Machine-learning estimates, not calculations

Within ML-estimated r2SCAN, Ta in interstitial configuration in charge state +3 in ZnSe (zinc-blende) is found to have a rate-limiting migration barrier of 1.32 eV.